LaPt2 on Cd2SeTe(001); ML-DFT (r2SCAN); interface energy -0.20 J/m²
Ra2AsCl [R-3m]; ML-r2SCAN+rVV10; hole mass 5.1 m_e